Machine-learning estimates, not calculations

Compound  Method  Remark  Result
BeF2(10-10) (P3_121)/CaMg2N2(10-11) (P-3m1)  ML-predicted r2SCAN+rVV10  -  work per unit area to separate the interface into two free surfaces 1 J/m²
Im-3m Ta(110) on P6/mmm HfB2(0001)  ML-predicted r2SCAN+rVV10  -  work per unit area to separate the interface into two free surfaces 7.1 J/m²
Au(111) (Fm-3m)/ScGe2(001) (Cmcm)  ML-predicted r2SCAN+rVV10  -  work per unit area to separate the interface into two free surfaces 2.2 J/m²
Fm-3m VN(100) on Pnma Ir2Si(001)  ML-predicted r2SCAN+rVV10  -  work per unit area to separate the interface into two free surfaces 2 J/m²
YPd3(110) (Pm-3m)/HgCdTe2(100) (P-4m2) [zincblende (110)]  ML-predicted r2SCAN+rVV10  this method failed a lab check: work of separation  work per unit area to separate the interface into two free surfaces 1.9 J/m²
SiTe2(0001) (P-3m1)/CuBSe2(110) (I-42d)  ML-predicted r2SCAN+rVV10  this method failed a lab check: work of separation  work per unit area to separate the interface into two free surfaces 0.2 J/m²
P4/mmm MnPt(101) on Pmmn RuB2(100)  ML-predicted r2SCAN+rVV10  -  work per unit area to separate the interface into two free surfaces 3.6 J/m²
Y(0001) on ZnGa2O4(001) (spinel structure)  ML-predicted r2SCAN+rVV10  this method failed a lab check: a work of adhesion's change between two substrates  reversible work per unit area to separate the interface into two free surfaces 2.5 J/m²